Rough figures, taken from calculations and perturbed at random

Within approximate HSE06, the titanium-phosphorus pair (TiMo–PS) in 2H-MoS2 [P6_3/mmc] is found to have a binding energy (positive if they attract) (P_S(-1) + Ti_Mo(-1) → P_S–Ti_Mo(-2)) of -0.76 eV. Within approximate HSE06, the vacancy-gallium pair (VAl–GaAl) in θ-Al2O3 [C2/m] (remark: Ga_Al–v_Al(-3) may not be converged) is found to have a transition level above valence band (-2/-3) of 2.1 eV. N on O's site next to a vacancy of O in Si2N2O [Cmc21] was studied in approximate HSE06, where its binding energy (positive if they attract) (N_O(-1) + v_O(-1) → N_O–v_O(-2)) equals -1.12 eV. Within approximate HSE06, a zinc divacancy (VZn–VZn) in cubic ZnS (remark: v_Zn–v_Zn(-4) is lower with its parts further apart; v_Zn–v_Zn(-4) may not be converged; v_Zn–v_Zn can rearrange into a lower defect) is found to have a transition level above valence band (-3/-4) of 2.26 eV. Within approximate HSE06, the hydrogen-gallium pair (H_i–Ga_Ge) in rutile GeO2 is found to have a binding energy (positive if they attract) (between neutral defects) of 4.09 eV. Within approximate HSE06, the magnesium-boron pair (MgSi–BSi) in beta-Si3N4 is found to have a binding energy (positive if they attract) (B_Si(-1) + Mg_Si(-2) → B_Si–Mg_Si(-3)) of -0.98 eV. Within approximate HSE06, the rhenium-oxygen pair (ReW–OSe) in 2H-WSe2 [P6_3/mmc] (remark: the donor level of Re_W is probably too deep) is found to have a binding energy (positive if they attract) (Fermi level at the conduction band's bottom) of -0.23 eV. N on O's site next to Na on Mg's site in MgO [Fm-3m] was studied in approximate HSE06 (remark: N_O–Na_Mg(+4) may not be converged; N_O(+4) may not be converged), where its binding energy (positive if they attract) (N_O(+4) + Na_Mg(0) → N_O–Na_Mg(+4)) equals 1.87 eV. Migration of the silicon interstitial in ZnO (+4 charge state) was studied in approximate r²SCAN, where its migration barrier (within the (0 0 1) plane) equals 2.57 eV. The vacancy-carbon pair (VO–CO) in ferroelectric orthorhombic HfO2 was studied in approximate HSE06, where its transition level above valence band (+3/+2) equals 2.5 eV. Within approximate r²SCAN, migration of the Fe_Al–V_Al pair in AlN (-3 charge state, unpaired electrons: 5) is found to have a migration barrier (within the (0 0 1) plane) of 2.12 eV. Within approximate HSE06, migration of the F_O–V_O pair in bixbyite Sc2O3 (+3 charge state) (remark: The guest and the vacancy have formal charges of one sign, so they may repel, and be kept together only by the definition) is found to have a migration barrier (in all three dimensions) of 1.21 eV. The hydrogen-zinc pair (H_i–Zn_Ga) in CuAu-I ordered In0.5Ga0.5As (atomically ordered alloy) was studied in approximate HSE06, where its binding energy (positive if they attract) (Zn_Ga(-1) + H_i(+1) → Zn_Ga–H_i(0)) equals 0.94 eV. Within approximate HSE06, the tin-gallium pair (SnSi–GaSi) in α-quartz SiO2 (remark: the host may rearrange around Ga_Si–Sn_Si(+1)) is found to have a binding energy (positive if they attract) (Ga_Si(+1) + Sn_Si(0) → Ga_Si–Sn_Si(+1)) of 0.28 eV. The vacancy-carbon pair (VGa–CN) in GaN was studied in approximate HSE06 (remark: C_N–v_Ga(+4) can rearrange into a lower defect; C_N–v_Ga can rearrange into a lower defect; the host may rearrange around C_N(+3)), where its binding energy (positive if they attract) (C_N(+3) + v_Ga(+1) → C_N–v_Ga(+4)) equals 6.1 eV. The silicon-germanium pair (SiZr–GeZr) in baddeleyite (ZrO2) was studied in approximate HSE06, where its transition level above valence band (+1/0) equals 1.24 eV. Within approximate HSE06, the sulfur–vacancy pair (VSi–SSi) in Si is found to have a binding energy (positive if they attract) (Fermi level at the valence band's top) of 1.72 eV. Within approximate HSE06, the vacancy-aluminum pair (VO–AlTi) in rutile (TiO2) (remark: sensitive to the host's soft mode) is found to have a binding energy (positive if they attract) (Al_Ti(0) + v_O(+2) → Al_Ti–v_O(+2)) of 0.31 eV. The silicon-hafnium pair (SiY–HfY) in cubic Y2O3 was studied in approximate HSE06, where its binding energy (positive if they attract) (Hf_Y(+1) + Si_Y(-1) → Hf_Y–Si_Y(0)) equals 0.41 eV. Migration of the F_O–V_O pair in bixbyite In2O3 (+3 charge state) was studied in approximate r²SCAN (remark: The guest and the vacancy have formal charges of one sign, so they may repel, and be kept together only by the definition), where its migration barrier (in all three dimensions) equals 1.54 eV. Within approximate HSE06, the vacancy-boron pair (VSi–BC) in 4H-SiC (remark: B_C–v_Si can rearrange into a lower defect; v_Si can rearrange into a lower defect) is found to have a binding energy (positive if they attract) (B_C(-1) + v_Si(-2) → B_C–v_Si(-3)) of -0.1 eV. The iron-carbon pair (FeGa–CO) in monoclinic Ga2O3 was studied in approximate HSE06, where its binding energy (positive if they attract) (between neutral defects) equals -0.61 eV. Within approximate HSE06, Al on B's site next to Al on B's site in h-BN [P63/mmc] (remark: Al_B–Al_B(0) has rearranged away from the named sites) is found to have a transition level above valence band (+1/0) of 0.25 eV. The lanthanum-aluminum pair (LaHf–AlSi) in HfSiO4 [I4_1/amd] was studied in approximate HSE06 (remark: Al_Si–La_Hf can rearrange into a lower defect), where its binding energy (positive if they attract) (Al_Si(0) + La_Hf(0) → Al_Si–La_Hf(0)) equals -0.06 eV.